{"compound": "CaSb2O6", "space_group": "P-31m", "system": "(2-1-12) surface, from the bulk band edges", "method": "ML-r²SCAN", "ionization energy [eV]": 7.92}
{"compound": "Nb3B4", "space_group": "Immm", "system": "B and Nb on each other's sites, charge: 0", "method": "ML-r²SCAN", "energy to exchange two nearby atoms [eV]": 9.49}
{"compound": "amorphous Si75Fe18Al7 oxynitride with 20% N", "method": "ML-r2SCAN+rVV10", "remark": "a learned potential made the glass", "Young's modulus [GPa]": 98}
{"compound": "P63/mmc C(0001) on Pna21 CdP2(010)", "method": "ML-r2SCAN+rVV10", "remark": "this method failed a lab check", "work of separation [J/m²]": 0.27}
{"compound": "amorphous As76Sc24 oxide", "method": "ML-r²SCAN", "remark": "a learned potential made the glass", "formation energy [eV/atom]": -2.23}
{"compound": "Bi3YTe6", "space_group": "P21/m", "method": "ML-r2SCAN+rVV10", "remark": "without LO-TO splitting", "highest zone-center phonon [cm⁻¹]": 162}
{"compound": "Cd2 Ga1 Na1 Te4", "space_group": "I-42m", "method": "ML-HSE06+D3", "static dielectric constant": 9.4}
{"compound": "AlVO4", "space_group": "P21/c", "system": "(010) surface", "method": "ML-r²SCAN", "surface energy [J/m²]": 0.73}
{"compound": "P1 Sb1 Te3", "space_group": "R-3", "system": "carriers: both", "method": "ML-HSE06 with spin-orbit coupling where it matters, over all directions", "electron effective mass [electron masses]": 0.180}
{"compound": "B0.8Ta0.2O1.7 deposited on 4H-SiC", "method": "ML-r2SCAN with hybrid band edges", "remark": "a learned potential made the glass; this method failed a lab check", "electron barrier [eV]": 1.57}
{"compound": "NiAg2Ge3", "space_group": "Pnma", "system": "neutral Ni vacancy, Ni-rich", "method": "ML-r²SCAN", "formation energy [eV]": 1.33}
{"compound": "amorphous Y0.8La0.2O1.5 on 4H-SiC", "method": "ML-r2SCAN with hybrid band edges", "remark": "a learned potential made the glass; this method failed a lab check", "electron barrier [eV]": -0.10}
{"compound": "scandium monotelluride", "space_group": "P63/mmc", "system": "neutral vacant Te site (VTe), Te-rich growth conditions", "method": "ML-r2SCAN+rVV10", "formation energy [eV]": 4.29}
{"compound": "SnO2-ZnO-WO3 glass (molar ratio 60:25:15)", "method": "ML-r2SCAN+rVV10", "remark": "a learned potential made the glass", "Young's modulus [GPa]": 105}
{"compound": "barium zinc niobate", "space_group": "P63/mmc", "system": "(10-10) surface plane, from the bulk band edges", "method": "ML-HSE", "ionization energy [eV]": 5.61}
{"compound": "Ga3 Sn4", "space_group": "C2/m", "system": "(11-1) surface plane", "method": "ML-BEEF-vdW, on RPBE's structures", "adsorption energy of O by BEEF-vdW [eV]": 0.16}
{"compound": "Au2 Ra1 S4 Si1", "space_group": "I222", "method": "ML-r2SCAN+rVV10", "hole mass [m_e]": 0.52}
{"compound": "Pd1 Sr1", "space_group": "P63/mmc", "system": "(10-15) surface plane", "method": "ML-r²SCAN", "surface energy [J/m²]": 0.70}
{"compound": "orthorhombic AlGaN2(010) [wurtzite (10-10)] deposited on rhombohedral RbHoS2(10-11)", "method": "ML-r2SCAN+rVV10 with HSE06 band edges", "remark": "4f levels left out", "valence offset (film less substrate) [eV]": -0.33}
{"compound": "Ba3 Fe2 Ge1 O8", "space_group": "P-3m1", "method": "ML-r2SCAN+U", "hole mass [m_e]": 7.5}
{"compound": "platinum carbide", "space_group": "P63/mmc", "method": "ML-r2SCAN+rVV10", "predicted band gap [eV]": 0.00}
{"compound": "As2 O8 Pb1 Sc1", "space_group": "C2/m", "method": "ML-r²SCAN", "hole mass [m_e]": 2.91}
{"compound": "Cd(0001)/YAlO3(001) interface", "method": "ML-r2SCAN+rVV10 with HSE06 band edges", "electron barrier [eV]": 3.31}
{"compound": "Mg1 Pd2 Sc1", "space_group": "Fm-3m", "method": "ML-r²SCAN", "predicted band gap [eV]": 0.00}
{"compound": "Be(0001) on ZrO2(100) (polar orthorhombic hafnia structure)", "method": "ML-r2SCAN+rVV10 with HSE06 band edges", "electron barrier [eV]": 1.31}
{"compound": "Ge1 In1 La1 Sn1", "space_group": "Pmmm", "system": "(100) surface plane", "method": "ML-r²SCAN", "work function [eV]": 3.90}
{"compound": "Sc5PTe4", "space_group": "R-3m", "method": "ML-r²SCAN", "shear modulus [GPa]": 42.4}
{"compound": "Se46Sb23Te18As13 glass", "method": "ML-HSE", "remark": "a learned potential made the glass", "predicted gap without tail states [eV]": 1.61}
{"compound": "Hg0.25Cd0.75S/InP0.375Sb0.625 on In0.375Al0.625As(001)", "method": "ML-HSE06 with spin–orbit coupling", "remark": "this method failed a lab check", "electron barrier from the first layer into the second [eV]": 0.47}
{"compound": "Cu3 Dy3 Sb4", "space_group": "I-43d", "system": "vacant Sb site (VSb)", "method": "ML-r2SCAN+rVV10 with HSE06 band edges", "remark": "further charges may be stable; 4f levels left out", "transition level above valence band (0/-1) [eV]": 0.55}
{"compound": "Al1 Ga24 In7 Sb32", "space_group": "R-3", "method": "an ML model of an optimally tuned hybrid with spin-orbit coupling", "predicted band gap [eV]": 0.52}
{"compound": "Ga5 Hf1", "space_group": "Cmmm", "system": "(100) surface plane", "method": "ML-r²SCAN", "adsorption energy of H by r2SCAN [eV]": 0.07}